Source of all values: a machine-learned model estimating the named method's output, not calculations or measurements. Some random noise has been added.

The surrogate DFT-HSE06 prediction for the binding energy (positive = bound) for neutral defects of N incorporated on the O sublattice next to Re incorporated on the Hf sublattice in o-HfO₂ (Pca2₁) is 2.5 eV.
At the surrogate DFT-HSE06 level, the binding energy of the complex for neutral defects (positive = bound) for a complex of the Al interstitial and substitutional Ga on the Hf site in HfSiO4 (I41/amd, #141) is about 7.01 eV.
The complex binding energy for neutral defects (positive means attraction) that surrogate DFT-HSE06 assigns to Sn on Si's site next to interstitial Ag in 3C-SiC (F-43m) is 1.0 eV.
Turning to the F(i)-Mn(Zn) associate in InGaZnO4 (No. 10, modeled as an ordered alloy), the surrogate DFT-HSE06 binding energy (> 0 is attractive) for neutral pair from neutral constituents amounts to 3.4 eV.
